Estimates, from a fitted model

For each compound: ML-estimated band gap [eV]; ML-estimated bulk modulus [GPa]; ML-estimated atomic volume [Å³ per atom]; ML-estimated formation enthalpy [eV atom⁻¹]
Bi3K2S3I5 is 1.45, 19.8, 35, -0.74
NbAgTe0.02Se1.98O7 is 3.06, 44.1, 14.1, -1.42
BS0.1BrSe0.9 is 2.79, 11.7, 26, -0.38
LaPS0.98Te0.02 is 1.18, 76, 23, -1.82
Cu1.4Ni0.6O is 1.74, 121, 11.6, -0.64
Co2Mg2Se5 is 0.86, 55, 19.9, -0.77
CrNaP2O7 is 3.18, 69, 11.7, -2.51
Zn0.99Cu1.96Si0.74Sn0.042Ge0.238Se4 is 1.80, 71, 21, -0.49
Pr0.3Sm0.7B3O6 is 6.66, 135, 10.3, -3.07
Si0.95Sn0.05O2 is 7.35, 44.4, 13.0, -3.06
Li0.1GaAg0.9O2 is 2.88, 148, 12.3, -1.51
Mo0.6W0.4S2 is 2.00, 54, 17.8, -0.95
FeAg2GeS4 is 1.91, 62, 21, -0.42
Sr2MgSi1.6Ge0.4O7 is 6.42, 101, 13.9, -3.24
Ba2.95Sr0.05SiO5 is 5.03, 79, 16.7, -3.26
Li2Te3S3O16 (space group No. 5) is 4.34, 39.9, 13.0, -1.48
Mg0.7VNi0.3O4 is 2.03, 85, 12.2, -2.34
Ca2MgSb2 is 1.12, 38.1, 30, -0.98
SbInTe3 is 0.40, 33.4, 31, -0.24
Mg2AgInS3.6Se0.4 (space group No. 121) is 2.60, 56, 24, -1.07
Bi2Mo0.77W0.23O6 is 2.62, 55, 13.8, -1.69
Li2In1.99Ga0.01SiSe6 (space group Cc) is 2.60, 31.4, 25, -0.88
LaGe3SbI2O8 is 3.30, 44.6, 19.0, -1.93
SnS1.93Se0.07 (space group P-3m1) is 2.11, 30.1, 23, -0.52
Sn0.9Zr0.1O2 is 4.08, 209, 11.9, -2.16
ScLiSe2 is 2.17, 47.6, 21, -1.80
SnP2O3Br8 is 3.00, 10.7, 28, -1.08
Ca2B5HO10 (space group No. 14) is 6.85, 76, 10.0, -2.78
Al2Sr3As4 is 1.57, 49.5, 27, -1.08
Si0.03C0.97 is 4.77, 383, 6.2, 0.00
In0.8Ga0.2P is 1.62, 71, 24, -0.38
B4H9Br2O is 5.91, 10.1, 12.2, -0.41